Values estimated by a neural network for possibly hypothetical materials

We ran ML-r2SCAN meta-GGA on Sc5NiCu4 (space group P4/mmm) and found that its second-order elastic constant C44 is 47.3 GPa.